Machine-learning estimates

## orthorhombic Hg2Li4Ni (Cmmm)
ML-DFT-r2SCAN results
volume-normalised absorption cross-section of a small spherical particle in water over 700–1350 nm: 4.15 μm²/μm³